A fitted model's guesses for materials that may not exist:

When ZnNiSiO4 (P1) (at 300 K) is calculated with ML-r2SCAN+U, the median phonon lifetime (heat-carrying modes) is 19 ps.